Machine-learning estimates, not calculations

A15 trichromium silicide (100) on tetragonal Ca4Sb2O(001) by ML-estimated r2SCAN+rVV10 (remark: this method failed a lab check: work of separation) -> work of separation 1.91 J/m²
face-centered cubic lead(111) on hexagonal cobalt(10-11) by ML-estimated r2SCAN+rVV10 -> work of separation 2.45 J/m²
hexagonal titanium(10-10) on cubic germanium(100) by ML-estimated r2SCAN+rVV10 (remark: this method failed a lab check: work of separation) -> work of separation 3.56 J/m²
orthorhombic perovskite lanthanum chromite (100) on orthorhombic gadolinium scandate (001) by ML-estimated r2SCAN+rVV10 -> work of separation 3.11 J/m²
hexagonal dysprosium(10-11) on hexagonal rhenium(0001) by ML-estimated r2SCAN+rVV10 -> work of separation 3.82 J/m²
yttrium(0001) on top of zinc blende-structured silicon carbide (110) by ML-estimated r2SCAN+rVV10 (remark: this method failed its lab check) -> work of separation 3.55 J/m²
Fd-3m Pd13Te3(111) on Fm-3m PtSn2(111) by ML-estimated r2SCAN+rVV10 -> work of separation 2.59 J/m²
hexagonal manganese antimonide (10-10) on cubic cobalt aluminide (110) by ML-estimated r2SCAN+rVV10 -> work of separation 2.57 J/m²
cubic TiW(100) [bcc (100)] on tetragonal tantalum tetratelluride (110) by ML-estimated r2SCAN+rVV10 -> work of separation 2.38 J/m²
FeB-type titanium monoboride (001) on PbFCl-type lanthanum fluorosulfide (001) by ML-estimated r2SCAN+rVV10 (remark: this method failed a lab check: work of separation) -> work of separation 1.76 J/m²
hexagonal aluminum diboride (10-11) on tetragonal tin(100) by ML-estimated r2SCAN+rVV10 -> work of separation 1.24 J/m²
trigonal Ni2In3(0001) on hexagonal yttrium disilicide (10-11) by ML-estimated r2SCAN+rVV10 -> work of separation 1.69 J/m²
B2 PrHg(110) on body-centered cubic niobium(110) by ML-estimated r2SCAN+rVV10 -> work of separation 2.57 J/m²
orthorhombic dimolybdenum carbide (010) on t-HfO2(100) by ML-estimated r2SCAN+rVV10 (remark: this method failed a lab check: work of separation) -> work of separation 2.27 J/m²
hexagonal magnesium(0001) on hexagonal LaZn5(10-10) by ML-estimated r2SCAN+rVV10 -> work of separation 1.8 J/m²
orthorhombic chrome carbide (100) on trigonal lanthanum oxysulfide (01-11) by ML-estimated r2SCAN+rVV10 (remark: this method failed a lab check: work of separation) -> work of separation 1.83 J/m²
cubic V3Sb(100) on tetragonal platinum(II) sulfide (101) by ML-estimated r2SCAN+rVV10 (remark: this method failed a lab check: work of separation) -> work of separation 2.8 J/m²
fcc copper(100) on trigonal magnesium chloride (0001) by ML-estimated r2SCAN+rVV10 (remark: this method failed a lab check: work of separation) -> work of separation 0.27 J/m²
Fm-3m InTe(100) on Pbam Ti9Se2(010) by ML-estimated r2SCAN+rVV10 -> work of separation 1.42 J/m²
tetragonal Ba2OTe(001) on rhombohedral germanium telluride (11-20) by ML-estimated r2SCAN+rVV10 -> work of separation 0.38 J/m²
GdFeO3-type SRO(010) on titanium disilicide (010) (Cmcm) by ML-estimated r2SCAN+rVV10 -> work of separation 4.34 J/m²
P-6m2 MoP(10-11) on P63/mmc LiO(0001) by ML-estimated r2SCAN+rVV10 (remark: this method failed a lab check: work of separation) -> work of separation 0.86 J/m²
face-centered cubic gold(111) on zinc-blende boron nitride (100) by ML-estimated r2SCAN+rVV10 (remark: this method failed a lab check: work of separation) -> work of separation 1.38 J/m²
wurtz-stannite AgCd2GaS4(010) on cubic calcium oxide (100) by ML-estimated r2SCAN+rVV10 -> work of separation 0.63 J/m²